Surrogate-model predictions

Calculations on Fm-3m LaS(100) on P-6m2 NbN(10-10) with surrogate r²SCAN+rVV10 yield a work per unit area to separate the interface into two free surfaces of 2.2 J m-2.